| formula | method | remark | predicted Tauc band gap [eV] |
|---|---|---|---|
| amorphous Se₀.₇₂Sb₀.₂₇S₀.₀₁ | ML-r2SCAN with HSE06's shift | a learned potential made the glass; this method failed a lab check | 1.17 |
| amorphous Se₀.₄₆As₀.₂Te₀.₁₈Zr₀.₁₆ | ML-r2SCAN with HSE06's shift | a learned potential made the glass; this method failed a lab check | 1.22 |